{"formula": "Ru(0001) on top of baryte-structured BaSO₄(100)", "xc": "ML-r²SCAN+rVV10", "remark": "this method failed a lab check", "W_sep [J m⁻²]": 0.67}